Surrogate-model predictions

InGaZnO4 (P2/m), Mg-Ge pair (Mg_Ga–Ge_In), ordered alloy structure by ML-estimated HSE06 hybrid DFT => complex binding energy (isolated defects minus complex) for Ge_In^• + Mg_Ga′ ⇌ (Ge_In–Mg_Ga)^× 0.39 eV
GaN, interstitial vanadium next to a Ga-site vacancy by ML-predicted HSE06 hybrid DFT => complex binding energy (isolated defects minus complex) for V_Ga′′′ + vanadium_i^• ⇌ (V_Ga–vanadium_i)′′ 4.18 eV